# Learned estimates of DFT results for materials that may not exist

formula	symmetry	theory	remark	result
C4H6N2O4S	P-1	ML-r2SCAN+U	without LO-TO splitting	highest-frequency Γ mode without LO–TO splitting 3414 cm-1
Ca6SeS5	C2/m, monoclinic	ML-r2SCAN+rVV10	-	estimated energy band gap 2.69 eV